Estimates for ideal, clean interfaces

surrogate r2SCAN+rVV10 predicts that InI (010) [Cmcm] deposited on BeS (100) [F-43m] has a work of separation of 0.79 J/m².

surrogate r2SCAN+rVV10 gives R-3m KTbS2(0001) on Fm-3m K2SnCl6(100) a work of separation of 0.5 J/m².

surrogate r2SCAN+rVV10 gives TiCoSb (100) [F-43m] deposited on Al2O3 (100) [C2/m] a work of separation of 0.82 J/m².

surrogate r2SCAN+rVV10 predicts that Ni(111) on LiGaO2(100) (β-NaFeO2 structure) (remark: this method failed a lab check: a work of adhesion's change between two substrates) has a work of separation of 1.97 J/m².

surrogate r2SCAN+rVV10 gives P-6m2 WC(10-11) on P-3m1 Sm2O2Se(01-11) (remark: this method failed a lab check: work of separation) a work of separation of 2.13 J/m².

surrogate r2SCAN+rVV10 gives P63mc Ru7B3(11-20) on P21/c Pt5Se4(001) a work of separation of 2.64 J/m².

surrogate r2SCAN+rVV10 gives Pnma Ru4Si3(001) on Pnma NdGaO3(100) (remark: this method failed a lab check: work of separation) a work of separation of 2.31 J/m².

surrogate r2SCAN+rVV10 gives P63/mmc Tm(0001) on Im-3m Li(110) a work of separation of 1.6 J/m².

surrogate r2SCAN+rVV10 gives the O-terminated delafossite-structured PtCoO2 (0001)/Ti (0001) interface (remark: this method has passed no lab check, and failed one on pairs that react) a work of separation of 6.8 J/m².

surrogate r2SCAN+rVV10 predicts that MgPd (110) [Pm-3m] deposited on HfO2 (100) [P42/nmc] (remark: this method failed a lab check: work of separation) has a work of separation of 1.33 J/m².

surrogate r2SCAN+rVV10 predicts that R-3m KHoS2(0001) on Cccm SrGa2Te4(110) has a work of separation of 0.47 J/m².

surrogate r2SCAN+rVV10 gives Mo2GaC (0001) [P63/mmc] deposited on LaCd (111) [Pm-3m] a work of separation of 2.97 J/m².

surrogate r2SCAN+rVV10 gives Cmc21 K2Se3(110) on P21/c LaVO4(001) a work of separation of 0.55 J/m².

surrogate r2SCAN+rVV10 gives LaPd3 (100) [Pm-3m] deposited on Au (110) [Fm-3m] a work of separation of 3.13 J/m².

surrogate r2SCAN+rVV10 predicts that the Ta-terminated TaN (10−12) (tungsten carbide type)/Ba (110) interface (remark: this method has passed no lab check, and failed one on pairs that react) has a work of separation of 1.9 J/m².

surrogate r2SCAN+rVV10 predicts that ScPt (110) [Pm-3m] deposited on ZrS3 (001) [P21/m] (remark: this method failed a lab check: work of separation) has a work of separation of 1.52 J/m².

surrogate r2SCAN+rVV10 predicts that SrAgP (10-10) [P63/mmc] deposited on RbHoS2 (10-14) [R-3m] has a work of separation of 0.7 J/m².

surrogate r2SCAN+rVV10 predicts that Pm-3m LaPd3(100) on Fm-3m ScS(100) has a work of separation of 2.15 J/m².

surrogate r2SCAN+rVV10 gives Pbcn Mo2C(101) on Fm-3m VN(100) a work of separation of 3.31 J/m².

surrogate r2SCAN+rVV10 predicts that BaNb7O9 (001) [P4/mmm] deposited on Fe (111) [Im-3m] has a work of separation of 1.88 J/m².

surrogate r2SCAN+rVV10 gives Au(111) on KBr(001) (rock salt structure) (remark: this method failed a lab check: a work of adhesion's change between two substrates) a work of separation of 0.48 J/m².

surrogate r2SCAN+rVV10 predicts that CaMg2As2 (10-11) [P-3m1] deposited on AgAlSe2 (110) [I-42d] has a work of separation of 0.59 J/m².

surrogate r2SCAN+rVV10 predicts that I41/amd Mo2N(001) on Pnnm RuP2(010) (remark: this method failed a lab check: work of separation) has a work of separation of 2.81 J/m².

surrogate r2SCAN+rVV10 gives ScRh3 (100) [Pm-3m] deposited on TmOI (001) [P4/nmm] (remark: this method failed a lab check: work of separation) a work of separation of 1.18 J/m².